Task: estimate the ML-PBEsol result for MnScSi (P4/nmm, tetragonal).
Answer: resistivity ρ at 300 K 102 μΩ·cm

Q: What does ML-r2SCAN+rVV10 with HSE06 band edges give for Gd₂Sn₂O₇ (110) on a BaZnF₄ (010) substrate (remark: 4f levels left out)?
A: The band offset VBM(film) − VBM(substrate) is 1.9 eV.